| crystal | method | remark | formation energy [eV/atom] |
|---|---|---|---|
| non-crystalline Ge12Sb15Si9Se48Te16 | ML-r2SCAN+D3 | a learned potential made the glass | -0.18 |